ML estimates for real and hypothetical materials (not simulated directly):

Task: estimate the ML-r2SCAN+rVV10 result for the (131) surface of RbTl3Al4Se6 [C2/m].
Answer: VBM depth below vacuum 4.48 eV

Task: estimate the ML-DFT (r2SCAN) result for Pb₆NiNb₂O₁₂ [C2/m].
Answer: effective mass (holes) 1.94 m_0

Task: estimate the ML-DFT (r2SCAN) result for PdHf₂O₆ [Pnma].
Answer: predicted band-gap energy 1.49 eV

Task: estimate the ML-r2SCAN with HSE06 band edges result for Ni2Ge on ZnO(10-10) (remark: this method failed a lab check).
Answer: Schottky barrier height for electrons 0.06 eV